Estimated by a model fitted to DFT

P-6m2 ZrTe(10-11) on P63/mmc Ta2AlC(0001) was studied in ML-estimated r2SCAN+rVV10, where its interface separation energy equals 3.47 J/m2.

Within ML-estimated r2SCAN+rVV10, Pmmn Cu3Sn(100) on P4/mmm TiAl(101) is found to have an interface separation energy of 3.31 J/m2.

ZrC(100) covered by TiAl(101) was studied in ML-estimated r2SCAN+rVV10, where its interface separation energy equals 2.47 J/m2.

the interface between Ti(0001) and V-terminated VB₂(0001) (aluminium diboride type) was studied in ML-estimated r2SCAN+rVV10 (remark: this method has passed no lab check, and failed one on pairs that react), where its work of interfacial separation per unit area equals 5.02 J/m2.

Within ML-estimated r2SCAN+rVV10, Im-3m W(111) on Cmce CoGe2(111) is found to have an interface separation energy of 3.93 J/m2.

Rh(111) covered by LaPt₂(100) was studied in ML-estimated r2SCAN+rVV10, where its interface separation energy equals 3.38 J/m2.

Within ML-estimated r2SCAN+rVV10, Fm-3m LaSb(100) on Pnma LaBO3(101) (remark: this method failed a lab check: work of separation) is found to have an interface separation energy of 0.63 J/m2.

PtS(110) covered by tetragonal ZrO₂(101) was studied in ML-estimated r2SCAN+rVV10, where its interface separation energy equals 0.82 J/m2.

Within ML-estimated r2SCAN+rVV10, the interface between Ni(001) and Ta₃N₅(011) (pseudobrookite type) (remark: this method failed its lab check) is found to have a work of interfacial separation per unit area of 2.39 J/m2.

Within ML-estimated r2SCAN+rVV10, Pt(110) covered by VB₂(101̄2) is found to have an interface separation energy of 5 J/m2.

Within ML-estimated r2SCAN+rVV10, Fe₂O₃(011̄2) covered by 4H SiC(112̄0) is found to have an interface separation energy of 3.5 J/m2.

Pm-3n Cr3Si(110) on Pm-3m Sr3BiN(110) was studied in ML-estimated r2SCAN+rVV10 (remark: this method failed a lab check: work of separation), where its interface separation energy equals 2.31 J/m2.

LaTaO₄(100) covered by Cu₃NbS₄(110) was studied in ML-estimated r2SCAN+rVV10, where its interface separation energy equals 0.8 J/m2.

6H SiC(0001)B covered by Pb(111) was studied in ML-estimated r2SCAN+rVV10 (remark: this method failed a lab check: work of separation), where its interface separation energy equals 2 J/m2.

Within ML-estimated r2SCAN+rVV10, Mo(110) on LaInO3(100) (orthorhombic perovskite structure) (remark: this method failed a lab check: a work of adhesion's change between two substrates) is found to have a work of interfacial separation per unit area of 2.53 J/m2.

ZnAs(010) covered by VIr₃(100) was studied in ML-estimated r2SCAN+rVV10 (remark: this method failed a lab check: work of separation), where its interface separation energy equals 3.02 J/m2.

Co₂B(101) covered by Lu(101̄1) was studied in ML-estimated r2SCAN+rVV10, where its interface separation energy equals 4.4 J/m2.

Ta(110) on Sb2O3(100) (valentinite structure) was studied in ML-estimated r2SCAN+rVV10 (remark: this method failed a lab check: a work of adhesion's change between two substrates), where its work of interfacial separation per unit area equals 0.85 J/m2.

Within ML-estimated r2SCAN+rVV10, Fm-3m Al(111) on P6/mmm ThNi2(10-11) is found to have an interface separation energy of 2.94 J/m2.

Within ML-estimated r2SCAN+rVV10, Bi₂Te₂S(0001) covered by Ir(100) (remark: this method failed a lab check: work of separation) is found to have an interface separation energy of 1.71 J/m2.

NbP(001) covered by WSi₂(101) was studied in ML-estimated r2SCAN+rVV10, where its interface separation energy equals 4.2 J/m2.

Within ML-estimated r2SCAN+rVV10, hexagonal BN(0001) covered by cubic GaN(111)B is found to have an interface separation energy of 0.48 J/m2.

Within ML-estimated r2SCAN+rVV10, P4/mmm NbIr(101) on Cmcm Nb2B3(010) is found to have an interface separation energy of 4.29 J/m2.

Within ML-estimated r2SCAN+rVV10, InGaAs₂(100) [zincblende (110)] covered by Mo₃Ge(110) (remark: this method failed a lab check: work of separation) is found to have an interface separation energy of 2.96 J/m2.